Machine-learning estimates, not calculations

β-Ga2O3, substitutional potassium on the gallium sublattice paired with nitrogen substituting for oxygen by ML-HSE06 -> equilibrium binding energy at the host's own trapped hole's level 1.81 eV
polar orthorhombic HfO2, Ta on the Hf sublattice as a nearest neighbour of Sc occupying one Hf site by ML-estimated HSE06 -> energy gain upon Sc_Hf(-1) + Ta_Hf(-4) → Sc_Hf–Ta_Hf(-5) -0.42 eV
bixbyite Y2O3, N interstitial, q = +3 by estimated HSE06 -> migration energy 1.06 eV
4H-SiC, O on C's site next to interstitial Ni by ML-predicted HSE06 (remark: shallow levels aren't counted) -> ε(0/-1) − E_V 2.93 eV
wurtzite GaN, Nb_Ga-Si_Ga complex by estimated HSE06 -> fixed-charge binding energy for Nb_Ga(0) + Si_Ga(+1) → Nb_Ga–Si_Ga(+1) 0.13 eV
monoclinic ZrO2, Be-on-Zr substitution as a nearest neighbour of a single As atom replacing O by estimated HSE06 (remark: shallow levels aren't counted) -> +3/+1 level below the conduction band minimum 2.78 eV
θ-Al2O3, Te_O bound to a nearest-neighbour O vacancy [+2] by ML-estimated r2SCAN -> long-range migration barrier 2.95 eV
C (space group Fd-3m), complex of substitutional Cr on the C site and a vacancy left by a missing C atom at nearest-neighbour separation by ML-predicted HSE06 (remark: shallow levels aren't counted) -> -1/-2 charge-state transition energy above the VBM 4.24 eV
rutile GeO2, interstitially diffusing Br [+1] by ML-predicted r2SCAN -> long-range migration barrier 0.61 eV
fluorite CeO2, complex of a Ga_Ce substitution and Zn at a Ce site by ML-estimated HSE06 -> binding energy for Ga_Ce(0) + Zn_Ce(0) → Ga_Ce–Zn_Ce(0) 1 eV
wurtzite AlN (space group P63mc), Sn occupying one Al site immediately neighbouring Na on the Al sublattice by ML-predicted HSE06 -> binding energy of the pair in charge state +2 -0.13 eV
α-quartz SiO2, substitutional C on the Si sublattice next to Ca replacing a Si atom by ML-estimated HSE06 (remark: shallow levels aren't counted) -> (+1/0) level measured from the valence band maximum 1.32 eV
Sc2O3 (space group Ia-3), Br migration by the interstitial mechanism, bixbyite, charge +1 by ML-estimated r2SCAN -> migration barrier 1.68 eV
HfZrO4 (space group Pc), As replacing a Hf atom next to F substituting for O, an ordered alloy by surrogate HSE06 (remark: shallow levels aren't counted) -> E(-2/-4) − E_VBM 5.17 eV
ZB InP, Sc substituting for In beside Nb on the In site by ML-predicted HSE06 -> binding energy of the pair in charge state +2 0.01 eV
ZrN (space group Fm-3m), vacancy-mediated As diffusion, rock-salt, on Zr's site, paired with a vacancy of Zr by ML-r2SCAN -> migration barrier 3.07 eV